# Predictions of a model fitted to DFT for real and hypothetical materials (not calculations)

ML-r2SCAN+rVV10 and r2SCAN run on wurtz-stannite Ag2CdSnS4 finished: largest longitudinal e = 0.5 C/m²
ML-r2SCAN+rVV10 and r2SCAN run on LiAl5Se8 in P-42m finished: largest longitudinal e = 0.1 C/m²
ML-r²SCAN run on Ca2Zn2GaClO5 in Cc, no. 9 finished: largest longitudinal e = 1.1 C/m²
ML-r²SCAN run on Ba2YPdBr4F7 in Fdd2, no. 43 finished: largest longitudinal e = 0.2 C/m²
ML-r²SCAN run on KGd(SO4)Br2 in P212121, no. 19 finished: largest longitudinal e = 0.1 C/m²
ML-r²SCAN run on Sb9NbO25 in I-4 finished: largest longitudinal e = 0.1 C/m²
ML-r2SCAN+rVV10 and r2SCAN run on Mg3CdTe4 in Pmn21 finished: largest longitudinal e = 0.2 C/m²
ML-r²SCAN run on SrCoMgSi2O7 in P21 finished: largest longitudinal e = 0.2 C/m²